The numbers that follow are not calculations or measurements: all are machine-learned estimates of what the specified method would give. Some random noise has been added.

With the ML-predicted HSE06 functional, the pair dissociation energy (energy needed to split the neutral pair into isolated neutral defects) for the 1NN complex of an added iron atom on top of the layer with tungsten substituting for Mo in ML molybdenum diselenide works out to 1.2 eV.
Entry for the N_i-Va_O complex in C-type Sc2O3: ML-predicted HSE06 binding energy (positive if they attract) (between neutral defects) = 6.3 eV.
What does ML-predicted HSE06 give for the binding energy E_b for neutral defects (energy cost of separating the pair) of B on Cd's site next to Sb on Te's site in zinc-blende CdTe (F-43m)? 1.96 eV.
The ML-predicted HSE06 data give the incremental interstitial binding energy for the defect in Si made by adding the Ru_i defect to a dopant-vacancy complex of composition N3V (remark: all defects neutral) as 2.0 eV.
In the ML-predicted r2SCAN description of the calcium monosilicide (CrB type)/germanium(110) heterointerface hosting zinc occupying one Ge site (remark: an idealized interface), the segregation energy (best interface site versus semiconductor bulk, negative values favour pile-up) is -0.5 eV.
Note on an Al_Si-Ge_Si pair in silicon-I: binding energy E_b (neutral defects, isolated defects minus complex) with ML-predicted HSE06 is 0.2 eV.
Note on substitutional sodium next to substitutional bromine (NaSi–BrSi) in diamond cubic silicon: binding energy (> 0 is attractive) for neutral pair from neutral constituents with ML-predicted HSE06 is 3.63 eV.
Question: For niobium(110) on Ti-ended 211 MAX-type Ti2AlN(0001) with titanium at a coverage of 2/3 ML where the two meet (remark: this method has passed no lab check, and failed one on pairs that react), what is the relaxed adhesion energy (work per area to split the interface, minimized over which surface keeps the impurity) in ML-predicted r2SCAN+rVV10? Answer: about 3.9 J/m².
The predicted pair binding energy (positive = bound) for neutral defects for the Al_Ge–N_i complex in zinc-blende Si0.5Ge0.5 (ordered alloy), using ML-predicted HSE06, is about 1.79 eV.
ML-predicted r2SCAN interface segregation energy for the Al_Si substitutional defect at the interface that silicon(110) forms with Ti2AlN (remark: an idealized interface): -1.2 eV.
The ML-predicted HSE06 data give the binding energy (positive if they attract) (between neutral defects) for a calcium atom occupying a zirconium lattice site neighboring a silicon atom occupying an oxygen lattice site in ordered Hf0.5Zr0.5O2 (Pc, #7, an ordered alloy) as about 2.96 eV.
Within ML-predicted r2SCAN+rVV10, the interfacial work of separation (both surfaces relaxed, impurity retained by the one that binds it more strongly) for a layer of zinc(0001) on a substrate of molybdenum disilicide-type molybdenum disilicide (110) with 5.7e14 atoms/cm² of chromium sandwiched between them (remark: this method has passed no lab check, and failed one on pairs that react) comes to 3.2 J/m².
The ML-predicted r2SCAN functional places the film-substrate work of separation (including relaxation, with the impurity remaining on the surface where it is more stable) for the molybdenum(110)-on-rock salt-type potassium chloride (001) interface carrying carbon impurities at 9.8e14 cm⁻² (remark: not checked against measurements) at about 0.10 J/m².
Method: ML-predicted r2SCAN; property: relaxed separation work (lower of the values for leaving the impurity on the film or on the substrate); structure: niobium(110) in contact with anti-CdI2-type tantalum hemicarbide (01-11) across an interface containing nitrogen at an areal density of 3.4 nm^-2 (remark: not checked against measurements); value: 3.52 J/m².
